Surrogate-model predictions (not simulated directly)

Calculations on GaSb0.5As0.5/Al0.0625In0.9375P, pseudomorphic on GaSb(001) with ML-HSE06 with spin–orbit coupling (remark: this method failed a lab check) yield an electron barrier from the first layer into the second of 0.10 eV.
Calculations on AlAs/Al0.4375In0.5625As, pseudomorphic on InP(001) with ML-HSE06 with spin–orbit coupling (remark: this method failed a lab check) yield an electron barrier from the first layer into the second of -0.18 eV.
Calculations on GaAs0.1875Sb0.8125/MgSe0.8125Te0.1875 on InP(001) with ML-HSE06 with spin–orbit coupling (remark: this method failed a lab check) yield an electron barrier from the first layer into the second of 0.28 eV.
Calculations on Ga0.5In0.5Sb/In0.25Al0.75As0.25Sb0.75, pseudomorphic on InSb(001) with ML-HSE06 with spin–orbit coupling (remark: this method failed a lab check) yield an electron barrier from the first layer into the second of 0.55 eV.
With ML-HSE06 with spin–orbit coupling, we obtain for Ga0.5In0.5As/Al0.875In0.125P, pseudomorphic on GaAs(001) (remark: this method failed a lab check) an electron barrier from the first layer into the second of 0.18 eV.
Calculations on Al0.9375Ga0.0625As0.5P0.5/AlAs, pseudomorphic on GaP(001) with ML-HSE06 with spin–orbit coupling (remark: this method failed a lab check) yield an electron barrier from the first layer into the second of 0.01 eV.
Calculations on Cd0.9375Mg0.0625S0.5625Te0.4375/CdSe, pseudomorphic on AlSb(001) with ML-HSE06 with spin–orbit coupling (remark: this method failed a lab check) yield an electron barrier from the first layer into the second of -0.32 eV.
Calculations on In0.125Al0.6875Ga0.1875N/Ga0.75Al0.25N, pseudomorphic on Al0.8125Ga0.1875N(0001) with ML-HSE06 with spin–orbit coupling (remark: this method failed a lab check) yield an electron barrier from the first layer into the second of -0.06 eV.
With ML-HSE06 with spin–orbit coupling, we obtain for Ge0.1875Si0.8125/Ge0.65625Si0.34375, pseudomorphic on Si0.6875Ge0.3125(001) (remark: this method failed a lab check) an electron barrier from the first layer into the second of 0.28 eV.
Calculations on Ge0.25Si0.75/Ga0.1875In0.8125P, pseudomorphic on InP(001) with ML-HSE06 with spin–orbit coupling (remark: this method failed a lab check) yield an electron barrier from the first layer into the second of 0.42 eV.
Calculations on ZnTe/Ga0.875In0.125P, pseudomorphic on GaAs(001) with ML-HSE06 with spin–orbit coupling (remark: this method failed a lab check) yield an electron barrier from the first layer into the second of -0.45 eV.
Calculations on Ga0.5Al0.5As/Ga0.5625Al0.4375As, pseudomorphic on GaAs(110) with ML-HSE06 with spin–orbit coupling (remark: this method failed a lab check) yield an electron barrier from the first layer into the second of 0.00 eV.